Task: estimate the ML-r2SCAN+rVV10 result for amorphous Ta97H3 at 2.404 g/cm³ (remark: a learned potential made the glass; the potential biases the coordination).
Answer: average number of nearest neighbors per atom 8.8

Q: What does ML-r2SCAN give for the sodium boride Na$_{3}$B$_{2}$ (space group P4/mbm)?
A: The phonon free energy at 600 K is -111 meV/atom.

Q: What does ML-r2SCAN+U give for K$_{2}$Cu$_{3}$(SO$_{3}$)$_{4}$ (space group P$\bar{6}$)?
A: The lowest energy among non-FM spin configurations, referenced to FM is -8 meV per magnetic atom.

Q: What does ML-r2SCAN give for the yttrium cobalt oxide Y$_{4}$Co$_{4}$O$_{11}$ (space group Pm)?
A: The average LO phonon energy is 57.6 meV.